## YCu2 on GaAs(001)
ML-r²SCAN with HSE06 band edges results
remark: this method failed a lab check
φ_Bn: 0.3 eV